At the ML-DFT (r2SCAN) level, CdCo2Se4 (No. 227) shows an effective mass of holes of 2.45 m_0.

According to ML-DFT (r2SCAN), MgZnCu3P2O11 (No. 2) has an effective mass of holes of 6.6 m_0.

According to ML-r2SCAN+U, Ba3NiAs2O9 (R-3m) has an effective mass of holes of 4.2 m_0.

According to ML-r2SCAN+rVV10, K6BaI8 (P213) has an effective mass of holes of 5.3 m_0.